Estimates from a network trained on simulations for known or invented materials.

ML-r²SCAN run on tetragonal Ga2PdRu (space group P4/mmm, no. 123) finished: reflectance (650 nm) = 49 %